ML estimates for materials that may not exist

formula  space group  method  direct absorption coefficient at 589 nm [per μm]
AsCdLuSe  P3m1, #156  ML-r2SCAN+rVV10 shifted to the HSE06 gap  1.2